Machine-learning estimates, not calculations

crystal, theory, work of separation [J/m²]
I4/mmm In(001) on Pm-3m NbRh3(100), ML-estimated r2SCAN+rVV10, 3.38